In3ZnS4 [P3m1, trigonal], (10-10) surface plane by ML-r2SCAN+D4 => ionization energy 5.61 eV
ZnS [P42/mbc], (110) surface by ML-r2SCAN meta-GGA => ionization energy 6.34 eV
Cr2MgSe4 [Fd-3m, cubic], (111) surface plane by ML-r2SCAN meta-GGA => ionization energy 4.70 eV
S2LiBi [Cmcm], (100) surface by ML-r2SCAN+rVV10 => ionization energy 5.46 eV
CaZn2O3 [Imm2, orthorhombic], (100) surface plane by ML-r2SCAN+rVV10 => ionization energy 5.07 eV
Cs5In2As3Se7 [P-1], (10-4) surface by ML-r2SCAN meta-GGA => ionization energy 3.93 eV
VCr2BO6 [Pna2_1, orthorhombic], (010) surface plane by ML-r2SCAN meta-GGA => ionization energy 5.05 eV
ZrSn2S6 [P-31m], (0001) surface by ML-r2SCAN meta-GGA => ionization energy 6.96 eV
TcLi2O3F3 [P31m, trigonal], (2-1-13) surface plane by ML-r2SCAN meta-GGA => ionization energy 8.47 eV
ScSbSe3 [Pnma, orthorhombic], (100) surface plane by ML-r2SCAN+D4 => ionization energy 5.51 eV
C6F8N4S [R3c, rhombohedral], (11-20) surface plane by ML-r2SCAN+rVV10 => ionization energy 7.35 eV
V7CrSi3BO16 [R3m, rhombohedral], (11-20) surface plane by ML-r2SCAN meta-GGA => ionization energy 4.13 eV
Ga3In2Li5Te6Se4 [I-42d, tetragonal], (110) surface plane by ML-r2SCAN+rVV10 => ionization energy 5.80 eV
Ba3SeO6 [C2/m, monoclinic], (010) surface plane by ML-r2SCAN meta-GGA => ionization energy 4.27 eV
NbCa2N3 [C2/c, monoclinic], (010) surface plane by ML-r2SCAN+rVV10 => ionization energy 2.84 eV
SrBaNCl [R-3m, rhombohedral], (01-18) surface plane by ML-r2SCAN+rVV10 => ionization energy 2.66 eV
K2Se2O7 [P-1, triclinic], (010) surface plane by ML-r2SCAN meta-GGA => ionization energy 7.61 eV
GaZnKP2 [I-4m2, tetragonal], (100) surface plane by ML-r2SCAN meta-GGA => ionization energy 3.96 eV
HoCdSbSe [Pca2_1, orthorhombic], (010) surface plane by ML-r2SCAN+rVV10 (remark: 4f levels left out) => ionization energy 4.84 eV
InGdBa2Se5 [Cmc2_1, orthorhombic], (010) surface plane by ML-r2SCAN+rVV10 => ionization energy 5.46 eV
CdZnTe2 [I-42d], (102) surface by ML-r2SCAN+rVV10 => ionization energy 5.49 eV
HfZn2Se4 [I-4, tetragonal], (100) surface plane by ML-r2SCAN+rVV10 => ionization energy 6.21 eV
Bi4ZnSO10 [Pca2_1, orthorhombic], (100) surface plane by ML-r2SCAN meta-GGA => ionization energy 5.94 eV